Machine-learned estimates follow: all values approximate what the named method would give, and none is a calculation or measurement. Some random noise has been added.

Note on an interface holding B at 9.2 atoms per nm² between Cu(001) and baddeleyite-type HfO2(-111) (remark: not checked against measurements): relaxed work of separation with estimated r2SCAN is 0.93 J/m2.
Entry for the Al(111)/ε-TaN-type TaN(11-20) interface after the addition of Cl at 0.61 monolayer coverage (remark: not checked against measurements): estimated r2SCAN film-substrate work of separation (including relaxation, with the impurity remaining on the surface where it is more stable) = 0.2 J/m².
In the case of CoSi2(111) (fluorite structure) coated with Bi(0001), with 6.6 atoms/nm² of B at the boundary (remark: not checked against measurements), the relaxed separation work from estimated r2SCAN is 0.26 J/m².
The entry for the Mo(110)-on-TiO2-ended cubic perovskite-type SrTiO3(001) interface carrying 11.5 B atoms per square nanometre (remark: not checked against measurements) records the estimated r2SCAN film-substrate work of separation (including relaxation, with the impurity remaining on the surface where it is more stable) as about 1.56 J/m2.
Next is a layer of Ce(001) on a substrate of anti-CdI2-type Ta2C(01-12) with an amount of Cl equivalent to 1.00 ML sandwiched between them (remark: this method has passed no lab check, and failed one on pairs that react), where estimated r2SCAN+rVV10 puts the impurity-modified work of separation at about 1.41 J/m2.
Question: For the Bi(0001)/MnP-type PtSi(111) interface after the addition of Cl at a dose of 1.2e15 cm^-2 (remark: not checked against measurements), what is the work of separation (relaxed separated slabs minus the joined interface, per unit area, with the impurity on its preferred side) in estimated r2SCAN? Answer: 0.91 J/m².
The short answer is that the estimated r2SCAN+rVV10 interfacial work of separation for Au(111) bonded to TiSi2(001) (C49 structure) with an amount of P equivalent to 1/2 ML in between (remark: this method has passed no lab check, and failed one on pairs that react) is 1.2 J/m².
The estimated r2SCAN value of the relaxed interfacial work of separation for C40-type TaSi2(0001) coated with Ag(001), with 9.1 atoms/nm² of Ti at the boundary (remark: not checked against measurements) is 2.6 J/m2.
The table lists the estimated r2SCAN+rVV10 film-substrate work of separation (including relaxation, with the impurity remaining on the surface where it is more stable) for Ta(110) on δ-MoN-type MoN(10-10) with N at a dose of 4.7e14 cm^-2 where the two meet (remark: this method has passed no lab check, and failed one on pairs that react) as 2.2 J/m².
The estimated r2SCAN prediction for the work of separation of Cu(111) deposited over 0.68 ML of O on Al2O3(11-20) (corundum structure) (remark: not checked against measurements) is 1.06 J/m2.
In the estimated r2SCAN description of RuAl(110) on WC-ended ζ-Fe2N-type W2C(110) with a sheet density of 3.8e14 B atoms per cm² trapped beneath the film (remark: not checked against measurements), the relaxed work of separation is 3.6 J/m².
